## Cd3Ga6SbTe3Pt5 (Fm-3m)
ML-DFT-r2SCAN results
ΔHf: -0.4 eV/atom

## AlMg2AgTe4 (I-42m, no. 121), (102) slab
ML-DFT-r2SCAN results
valence band maximum below the vacuum level: 5.6 eV

## Ni(111) on Ta2O5(110) (B-type pentoxide structure)
ML-r2SCAN+rVV10 results
remark: this method failed a lab check
work of separation (WoS): 1.4 J m-2

## Au2Ag2Sn (I4/mmm)
ML-DFT-r2SCAN results
ωp: 6.9 eV

## Fe2InBr6 (C2/c, no. 15)
ML-DFT-HSE06 results
predicted E_gap: 2.0 eV

## PbSe(110) deposited on TbAsO4(100)
ML-r2SCAN+rVV10 with HSE06 band edges results
remark: 4f levels left out
band offset VBM(PbSe) − VBM(TbAsO4): 4.1 eV

## interface of GaP0.5As0.5 with In0.25Ga0.75As0.3125P0.6875 grown on GaAs(001)
ML-HSE06 + SOC results
remark: this method failed a lab check
band offset CBM(In0.25Ga0.75As0.3125P0.6875) − CBM(GaAs0.5P0.5): -0.1 eV

## Ir2Ti (P63/mmc, no. 194)
ML-DFT-r2SCAN results
ΔHf: -0.7 eV/atom

## Zr5In2Pd18Au2 (Cmmm)
ML-DFT-r2SCAN results
modulus of elasticity in shear: 69 GPa

## Zn2In2Te5 (C2), (101) surface
ML-r2SCAN+rVV10 results
valence band maximum below the vacuum level: 5.4 eV

## WSi2N4 monolayer in contact with Ni(111)
ML-r2SCAN+rVV10 results
rigid work of separation: 0.5 J m-2

## film of ScAl3 on InAlP2(001)
ML-r2SCAN with HSE06 band edges results
remark: this method failed a lab check
Schottky barrier to the conduction band: 0.9 eV

## Ru3Rh deposited on amorphous Al2O3
ML-DFT-r2SCAN results
remark: a learned potential made the glass
unrelaxed work of adhesion: 1.5 J m-2

## RaLiSF (P4/nmm), (101) surface, from the bulk band edges
ML-DFT-HSE06 results
valence band maximum below the vacuum level: 5.0 eV

## TlBi25O39 (P1)
ML-DFT-HSE06 results
predicted E_gap: 3.1 eV

## amorphous B79Ta13Zr8 oxide
ML-r2SCAN+rVV10 results
remark: a learned potential made the glass
energy of formation from the elements: -2.7 eV/atom

## PbSbTeSeI (R-3m, no. 166)
ML-r2SCAN+rVV10 results
modulus of elasticity in shear: 15 GPa

## amorphous Mg22.8Si20.2O44.4N12.5
an ML model of a learned potential results
mass density: 2.8 g cm⁻³

## Rh, Zr as a dilute alloying solute
ML-DFT-r2SCAN results
heat of solution ΔH_sol from the pure element: -2.3 eV

## TaLi3O4 (I-43m, no. 217)
ML-DFT-r2SCAN results
ion-clamped dielectric constant (r²SCAN): 3.6

## layered perovskite NiK2F4
ML-DFT-HSE06 results
ε∞: 2.1

## InPt2K2 (P-3m1, no. 164)
ML-r2SCAN+rVV10 results
modulus of elasticity in shear: 9 GPa

## CdAl2SiN4 (I-4c2)
ML-r2SCAN+rVV10 results
bulk modulus B: 202 GPa

## Cs8HBr3Cl4 (R-3m, no. 166)
ML-DFT-HSE06 results
predicted E_gap: 4.2 eV